# Values estimated by a neural network

formula; space group; method; hole mass (along c) [m_e]
Rb2CrSe2; Immm; ML-r2SCAN+rVV10; 10.2